Estimates for ideal, clean interfaces

{"formula": "fcc Pd(100) on an α-Ga(111) substrate", "xc": "ML-predicted r²SCAN+rVV10", "W_sep [J/m^2]": 4.18}
{"formula": "β-W(110) on a C15 YNi2(110) substrate", "xc": "ML-predicted r²SCAN+rVV10", "W_sep [J/m^2]": 4.95}
{"formula": "cubic Rb2Te(110) on a cubic TiNiSn(100) substrate", "xc": "ML-predicted r²SCAN+rVV10", "W_sep [J/m^2]": 0.87}
{"formula": "tetragonal ScPO4(110) on a rhombohedral LiRhO2(10-14) substrate", "xc": "ML-predicted r²SCAN+rVV10", "W_sep [J/m^2]": 0.98}
{"formula": "cubic La(111) on a cubic Ir(111) substrate", "xc": "ML-predicted r²SCAN+rVV10", "W_sep [J/m^2]": 4.48}
{"formula": "ThO2(110) with a Pb(111) overlayer", "xc": "ML-predicted r²SCAN+rVV10", "remark": "this method failed a lab check: a work of adhesion's change between two substrates", "W_sep [J/m^2]": 0.58}
{"formula": "orthorhombic BaPd(010) on a hexagonal Dy(10-10) substrate", "xc": "ML-predicted r²SCAN+rVV10", "W_sep [J/m^2]": 1.23}
{"formula": "tetragonal Bi2OS2(001) on a tetragonal InGaP2(001) [zincblende (100)] substrate", "xc": "ML-predicted r²SCAN+rVV10", "W_sep [J/m^2]": 0.57}
{"formula": "tetragonal Hf3Ge(110) on a D03 LaMg3(110) substrate", "xc": "ML-predicted r²SCAN+rVV10", "W_sep [J/m^2]": 2.62}
{"formula": "fcc Co(100) on a hexagonal Tc(0001) substrate", "xc": "ML-predicted r²SCAN+rVV10", "W_sep [J/m^2]": 5.18}
{"formula": "tetragonal PbTiO3(100) on a PuBr3-type DyCl3(010) substrate", "xc": "ML-predicted r²SCAN+rVV10", "W_sep [J/m^2]": 0.37}
{"formula": "Fm-3m TbN(100) on Fm-3m MgSe(100)", "xc": "ML-predicted r²SCAN+rVV10", "W_sep [J/m^2]": 0.66}
{"formula": "β′-TaRu(101) on a cubic GaN(110) substrate", "xc": "ML-predicted r²SCAN+rVV10", "remark": "this method failed a lab check: work of separation", "W_sep [J/m^2]": 4.68}
{"formula": "P4/mmm NbRu(101) on I-42d CuInS2(110)", "xc": "ML-predicted r²SCAN+rVV10", "remark": "this method failed a lab check: work of separation", "W_sep [J/m^2]": 2.6}
{"formula": "fcc Pb(100) on a rhombohedral Bi(01-15) substrate", "xc": "ML-predicted r²SCAN+rVV10", "W_sep [J/m^2]": 0.66}
{"formula": "trigonal ZrTe2(0001) on a CsCl-type PrHg(110) substrate", "xc": "ML-predicted r²SCAN+rVV10", "W_sep [J/m^2]": 1.16}